Estimated by a model fitted to DFT

{"formula": "C49 zirconium disilicide (010) on a cubic Mo3Ge(100) substrate", "xc": "estimated r2SCAN+rVV10", "interface separation energy [J/m^2]": 4.14}
{"formula": "CrB-type nickel monoboride (010) on a monoclinic arsenic telluride (001) substrate", "xc": "estimated r2SCAN+rVV10", "remark": "this method failed a lab check: work of separation", "interface separation energy [J/m^2]": 0.83}
{"formula": "fcc palladium(110) on a rhombohedral bismuth(01-12) substrate", "xc": "estimated r2SCAN+rVV10", "interface separation energy [J/m^2]": 2.6}
{"formula": "Fm-3m SnTe(110) on C2/m BaBiO3(010)", "xc": "estimated r2SCAN+rVV10", "interface separation energy [J/m^2]": 0.92}
{"formula": "orthorhombic nickel monosilicide (001) on an orthorhombic distrontium silicide (100) substrate", "xc": "estimated r2SCAN+rVV10", "remark": "this method failed a lab check: work of separation", "interface separation energy [J/m^2]": 1.87}
{"formula": "hexagonal tungsten diboride (0001) on a rhombohedral Ti5Al2C3(0001) substrate", "xc": "estimated r2SCAN+rVV10", "interface separation energy [J/m^2]": 7.04}
{"formula": "Im-3m Nb(100) on Fm-3m Pt(111)", "xc": "estimated r2SCAN+rVV10", "interface separation energy [J/m^2]": 5.31}
{"formula": "fcc platinum(110) on a monoclinic Sb2AsS2(20-1) substrate", "xc": "estimated r2SCAN+rVV10", "remark": "this method failed a lab check: work of separation", "interface separation energy [J/m^2]": 2.38}
{"formula": "P63/mcm Ti5Si3(10-10) on Immm RbO(001)", "xc": "estimated r2SCAN+rVV10", "remark": "this method failed a lab check: work of separation", "interface separation energy [J/m^2]": 0.46}
{"formula": "F-43m ZnSe(110) on P-3m1 SrMg2N2(0001)", "xc": "estimated r2SCAN+rVV10", "interface separation energy [J/m^2]": 0.59}
{"formula": "cubic scandium monoselenide (100) on a cubic lead selenide (111) substrate", "xc": "estimated r2SCAN+rVV10", "remark": "this method failed a lab check: work of separation", "interface separation energy [J/m^2]": 0.44}
{"formula": "P4/mmm NbIr(101) on R-3m Bi2Te3(0001)", "xc": "estimated r2SCAN+rVV10", "remark": "this method failed a lab check: work of separation", "interface separation energy [J/m^2]": 1.52}
{"formula": "hexagonal molybdenum monocarbide (11-20) on a rhombohedral arsenic(0001) substrate", "xc": "estimated r2SCAN+rVV10", "interface separation energy [J/m^2]": 1.65}
{"formula": "Pnnm NiSb2(110) on I4mm BaSrTi2O6(100) [perovskite (110)]", "xc": "estimated r2SCAN+rVV10", "remark": "this method failed a lab check: work of separation", "interface separation energy [J/m^2]": 0.81}
{"formula": "hexagonal molybdenum ditelluride (0001) on a hexagonal sodium phosphide (0001) substrate", "xc": "estimated r2SCAN+rVV10", "interface separation energy [J/m^2]": 0.38}
{"formula": "rhombohedral trinickel diselenide (10-11) on a cuprite cuprous oxide (110) substrate", "xc": "estimated r2SCAN+rVV10", "remark": "this method failed a lab check: work of separation", "interface separation energy [J/m^2]": 1.37}
{"formula": "CuPd(110)/Pb-terminated lead titanate (100) interface", "xc": "estimated r2SCAN+rVV10", "remark": "this method failed a lab check: a work of adhesion's change between two substrates", "work of interfacial separation per unit area [J/m^2]": 1.15}
{"formula": "monoclinic Co2Al9(011) on an α-Ti3SiC2(0001) substrate", "xc": "estimated r2SCAN+rVV10", "interface separation energy [J/m^2]": 3.89}
{"formula": "F-43m InP(110) on P63/mmc Li3As(10-11)", "xc": "estimated r2SCAN+rVV10", "interface separation energy [J/m^2]": 0.92}
{"formula": "γ′-Cu3Al(001) on a trigonal discandium carbide (01-11) substrate", "xc": "estimated r2SCAN+rVV10", "interface separation energy [J/m^2]": 2.56}
{"formula": "tetragonal strontium tungstate (001) on a trigonal BaMg2As2(0001) substrate", "xc": "estimated r2SCAN+rVV10", "interface separation energy [J/m^2]": 0.7}
{"formula": "orthorhombic Li2PdO2(001) on a hexagonal lead iodide (0001) substrate", "xc": "estimated r2SCAN+rVV10", "interface separation energy [J/m^2]": 0.21}
{"formula": "cubic yttrium monoselenide (100) on a cubic praseodymium nitride (100) substrate", "xc": "estimated r2SCAN+rVV10", "remark": "this method failed a lab check: work of separation", "interface separation energy [J/m^2]": 0.75}
{"formula": "I4/mcm Ta5Si3(101) on I4/mcm Nb5Ge3(101)", "xc": "estimated r2SCAN+rVV10", "interface separation energy [J/m^2]": 5.48}
{"formula": "tetragonal PdHg(101) on a rhombohedral B13C2(01-15) substrate", "xc": "estimated r2SCAN+rVV10", "interface separation energy [J/m^2]": 2.17}
{"formula": "Ruddlesden-Popper Ca3Ti2O7(100) on a tetragonal strontium orthotitanate (001) substrate", "xc": "estimated r2SCAN+rVV10", "interface separation energy [J/m^2]": 1.85}
{"formula": "I4/mcm Ta5Ge3(101) on P-421c Pd4Se(100)", "xc": "estimated r2SCAN+rVV10", "interface separation energy [J/m^2]": 4.25}
{"formula": "ZrSi2-type hafnium digermanide (010) on a cubic silicon(100) substrate", "xc": "estimated r2SCAN+rVV10", "remark": "this method failed a lab check: work of separation", "interface separation energy [J/m^2]": 3.05}
{"formula": "fcc rhodium(111) on an α-BaCu2S2(101) substrate", "xc": "estimated r2SCAN+rVV10", "remark": "this method failed a lab check: work of separation", "interface separation energy [J/m^2]": 2.1}
{"formula": "tetragonal zinc germanium arsenide (100) on a hexagonal copper scandium oxide (11-20) substrate", "xc": "estimated r2SCAN+rVV10", "interface separation energy [J/m^2]": 1.13}
{"formula": "hexagonal niobium gallium carbide (10-10) on an AlB2-type ytterbium disilicide (11-21) substrate", "xc": "estimated r2SCAN+rVV10", "interface separation energy [J/m^2]": 1.9}
{"formula": "hexagonal scandium diboride (10-11) on a hexagonal hafnium(0001) substrate", "xc": "estimated r2SCAN+rVV10", "interface separation energy [J/m^2]": 3.81}